Compound	Space group	Functional	Remark	Result
β-Al1.5In0.5O3/β-Al0.75In0.25GaO3 on β-Al0.25Ga1.75O3(010)	-	an ML model of a dielectric-dependent hybrid + SOC	this method failed a lab check	electron barrier from the first layer into the second -0.28 eV
BaRa2SrCr2O9	P-4m2	ML-r2SCAN	-	bulk modulus 84 GPa
amorphous Si0.11Sb0.11Te0.78	-	ML-r2SCAN+D3	a learned potential made the glass	estimated gap without tail states 0.98 eV
AgCd2AlS4	I-42m	ML-HSE06	-	electronic permittivity 5.08